Output of a DFT surrogate for possibly hypothetical materials (not simulated directly):

When amorphous As16Ge37Te47 is calculated with ML-DFT (r2SCAN) (remark: a learned potential made the glass), the εs is 25.9.

When Mn₆OSr₅ [C2/m] is calculated with ML-DFT (r2SCAN), the estimated band gap is 0.00 eV.

We ran ML-r2SCAN+rVV10 on F₃H₁₆O₂PSi₁₄ [P1̄] and found that its estimated band gap is 3.07 eV.

When AgGaGeSe₄ [I4̄] is calculated with ML-r2SCAN+rVV10, the isotopically pure average lattice thermal conductivity at 300 K (r2SCAN, BTE) is 2.28 W/m-K.

When sodium sulfite [P2₁/c] is calculated with ML-DFT (r2SCAN), the ε_inf is 2.46.

When an In-site vacancy (V_In) in AlIn₂N₃ [Cmc2₁] is calculated with ML-hybrid DFT (HSE06) (remark: further charges may be stable), the ε(+1/0) − Ev is 1.24 eV.

When Cu₆ScSi₂(011̄2) [P3̄m1] is calculated with ML-DFT (r2SCAN), the CH₃ adsorption energy (r2SCAN) is 0.30 eV.

When amorphous Ba62Nb24Si14 oxide is calculated with ML-r2SCAN with HSE06's shift (remark: a learned potential made the glass; this method failed a lab check), the estimated optical band gap Eg from the Tauc plot is 4.77 eV.

When ScCu/silicon(110) is calculated with ML-DFT (r2SCAN), the γ_int is -0.55 J/m².

When O₆S₂Zr [P3̄m1] is calculated with ML-r2SCAN+rVV10, the average electron effective mass is 1.10 m_e.

We ran ML-DFT (r2SCAN) on Tc solute in Cu at 550 K and found that its ΔG_seg (bulk → GB) is -0.30 eV.

When CrAl3Rh12 [P4/mmm] is calculated with ML-DFT (r2SCAN), the estimated band gap is 0.00 eV.

When melt-quenched amorphous AlSiOH (atomic ratio Al:Si:O:H = 25:44:15:16, ρ = 2.188 g/cm³) is calculated with ML-r2SCAN+rVV10 (remark: a learned potential made the glass), the modulus of elasticity is 97 GPa.

When RhO2 on AlSb(001) is calculated with ML-r2SCAN with HSE06 band edges (remark: this method failed a lab check), the n-type SBH is 1.45 eV.

We ran ML-r2SCAN+rVV10 with HSE06 band edges on R3m molybdenum disulfide (0001) covered by P1̄ HZO(110) [baddeleyite (110)] and found that its valence-band offset (HfZrO₄ minus MoS₂) is -1.06 eV.

When Au₆HfMgSc [Pmmm] is calculated with ML-DFT (r2SCAN), the E_form is -0.61 eV atom⁻¹.